According to ML-DFT (r2SCAN), MgBe2N2 (space group P-4m2) (evaluated at temperature T = 300 K) has a monoisotopic lattice thermal conductivity of 28.4 W m-1 K-1. According to ML-r2SCAN+rVV10, HgBe4Te5 (space group I-4m2) (temperature: 300) has a Tr(κL)/3 of the isotopically pure material at 300 K (BTE, r2SCAN functional) of 5.9 W m-1 K-1. At the ML-DFT (r2SCAN) level, Rb2MgF6 (space group Fm-3m) shows a Tr(κL)/3 of the isotopically pure material at 300 K (BTE, r2SCAN functional) of 1.35 W m-1 K-1. At the ML-r2SCAN+rVV10 level, Mn9BeFe3SnS13O (space group P21/c) (at 300 K) shows a monoisotopic lattice thermal conductivity of 1.15 W m-1 K-1. At the ML-r2SCAN+rVV10 level, LuAl2GaPt2Se8 (space group I-4) (evaluated at temperature T = 300 K) shows a monoisotopic lattice thermal conductivity of 1.25 W m-1 K-1. At the ML-r2SCAN+rVV10 level, Al5Sb4P (space group Cmc2_1) (evaluated at temperature T = 300 K) shows a monoisotopic lattice thermal conductivity of 26.8 W m-1 K-1. At the ML-DFT (r2SCAN) level, CaMg2HgGe4As8 (space group P1) (temperature: 300) shows a Tr(κL)/3 of the isotopically pure material at 300 K (BTE, r2SCAN functional) of 1.37 W m-1 K-1. According to ML-DFT (r2SCAN), ThSnO4 (space group I4_1/a) (temperature: 300) has a Tr(κL)/3 of the isotopically pure material at 300 K (BTE, r2SCAN functional) of 6.3 W m-1 K-1. According to ML-r2SCAN+rVV10, Zn(O2)H (space group C222_1) (evaluated at temperature T = 300 K) has a monoisotopic lattice thermal conductivity of 6.6 W m-1 K-1. According to ML-r2SCAN+U, Lu2BeO4 (space group Pnma) (at 300 K) has a monoisotopic lattice thermal conductivity of 5.5 W m-1 K-1. According to ML-r2SCAN+rVV10, CsNdMgTe3 (space group Cmcm) (temperature: 300) has a Tr(κL)/3 of the isotopically pure material at 300 K (BTE, r2SCAN functional) of 0.89 W m-1 K-1. At the ML-DFT (r2SCAN) level, RbLaPo2 (space group R-3m) shows a Tr(κL)/3 of the isotopically pure material at 300 K (BTE, r2SCAN functional) of 1.81 W m-1 K-1. At the ML-DFT (r2SCAN) level, Ga2Cu2SiO7 (space group P3m1) shows a Tr(κL)/3 of the isotopically pure material at 300 K (BTE, r2SCAN functional) of 6.1 W m-1 K-1. According to ML-r2SCAN+rVV10, Rb2TeCl4 (space group P-3m1) has a Tr(κL)/3 of the isotopically pure material at 300 K (BTE, r2SCAN functional) of 0.53 W m-1 K-1. At the ML-r2SCAN+rVV10 level, K2ZnSbH (space group P21/m) shows a Tr(κL)/3 of the isotopically pure material at 300 K (BTE, r2SCAN functional) of 1.63 W m-1 K-1. According to ML-DFT (r2SCAN), Na2CeSe3 (space group C2/m) (evaluated at temperature T = 300 K) has a monoisotopic lattice thermal conductivity of 1.71 W m-1 K-1. At the ML-DFT (r2SCAN) level, TmScO3 (space group Ibca) (evaluated at temperature T = 300 K) shows a monoisotopic lattice thermal conductivity of 9.0 W m-1 K-1. At the ML-DFT (r2SCAN) level, B6TeO12 (space group R-3) (temperature: 300) shows a Tr(κL)/3 of the isotopically pure material at 300 K (BTE, r2SCAN functional) of 4.1 W m-1 K-1. According to ML-DFT (r2SCAN), CsTlZnGeTe4 (space group C2/c) (temperature: 300) has a Tr(κL)/3 of the isotopically pure material at 300 K (BTE, r2SCAN functional) of 0.240 W m-1 K-1. At the ML-r2SCAN+rVV10 level, Al4Sb3P (space group P-43m) (evaluated at temperature T = 300 K) shows a monoisotopic lattice thermal conductivity of 38 W m-1 K-1. According to ML-DFT (r2SCAN), LiTlO2 (space group I41/amd) (at 300 K) has a monoisotopic lattice thermal conductivity of 1.89 W m-1 K-1. At the ML-DFT (r2SCAN) level, Mg2NbN3 (space group Cmc2_1) shows a Tr(κL)/3 of the isotopically pure material at 300 K (BTE, r2SCAN functional) of 35 W m-1 K-1. At the ML-r2SCAN+rVV10 level, BaCaLa2Cu2Se6 (space group P1) (at 300 K) shows a monoisotopic lattice thermal conductivity of 1.24 W m-1 K-1. According to ML-r2SCAN+rVV10, Al7Si4As7 (space group P3m1) has a Tr(κL)/3 of the isotopically pure material at 300 K (BTE, r2SCAN functional) of 50 W m-1 K-1. According to ML-r2SCAN+U, Ag2SnTeO6 (space group C2/m) (evaluated at temperature T = 300 K) has a monoisotopic lattice thermal conductivity of 2.29 W m-1 K-1. At the ML-r2SCAN+rVV10 level, RbLaO4 (space group P4/nbm) (evaluated at temperature T = 300 K) shows a monoisotopic lattice thermal conductivity of 3.3 W m-1 K-1. At the ML-r2SCAN+rVV10 level, AgAlTeSe (space group R3m) (temperature: 300) shows a Tr(κL)/3 of the isotopically pure material at 300 K (BTE, r2SCAN functional) of 1.52 W m-1 K-1. At the ML-DFT (r2SCAN) level, InGa2CrSe6 (space group C2/c) (evaluated at temperature T = 300 K) shows a monoisotopic lattice thermal conductivity of 2.16 W m-1 K-1. At the ML-DFT (r2SCAN) level, CsBeP (space group Pnma) shows a Tr(κL)/3 of the isotopically pure material at 300 K (BTE, r2SCAN functional) of 2.28 W m-1 K-1. At the ML-r2SCAN+rVV10 level, CaV2O6 (space group Pmn21) (temperature: 300) shows a Tr(κL)/3 of the isotopically pure material at 300 K (BTE, r2SCAN functional) of 2.85 W m-1 K-1. At the ML-DFT (r2SCAN) level, LaMnAsO6 (space group P312) (evaluated at temperature T = 300 K) shows a monoisotopic lattice thermal conductivity of 9.8 W m-1 K-1. At the ML-r2SCAN+rVV10 level, Sm2SnI2 (space group P2_1/c) (evaluated at temperature T = 300 K) shows a monoisotopic lattice thermal conductivity of 1.79 W m-1 K-1.